Estimated by a model fitted to DFT

Hf0.5Zr0.5O2 in hafnia's polar orthorhombic form, with Hf and Zr in alternate (001) planes, B on Hf's site next to W on Hf's site by ML-estimated HSE06 → pair binding energy (B_Hf(-1) + W_Hf(0) → B_Hf–W_Hf(-1)) 0.25 eV
β-Ga2O3, nearest-neighbor pair of Na on the Ga site and Mo in place of one Ga atom by ML-estimated HSE06 → binding energy (positive if they attract) (Fermi level at the conduction band's bottom) 0.11 eV
2H-MoS2, In_Mo substitution paired with Sc in place of one Mo atom by ML-estimated HSE06 → pair binding energy for a Fermi level at the conduction band's bottom -1.44 eV
B4 ZnO, Ga on Zn's site next to interstitial Zn by estimated HSE06 → Fermi-level-dependent binding energy at mid-gap -1.06 eV
bixbyite In2O3 (space group Ia-3), W on In's site next to interstitial vanadium (V, which isn't a vacancy) by surrogate HSE06 → binding energy (positive if they attract) (between neutral defects) 0.09 eV
2H-WSe2, 1NN complex of Be on the W sublattice with Si at a site normally held by W by surrogate HSE06 → binding energy with pair and constituents neutral 0.62 eV
monoclinic ZrO2, Re substituting for Zr and Ti occupying one Zr site side by side by ML-HSE06 → binding energy (positive if they attract) (Re_Zr(+1) + Ti_Zr(0) → Re_Zr–Ti_Zr(+1)) 0.11 eV
wurtzite AlN (space group P63mc), substitutional Cl on the N sublattice next to a La_Al substitution by estimated HSE06 → complex binding energy, Cl_N(+1) + La_Al(0) → Cl_N–La_Al(+1) 0.53 eV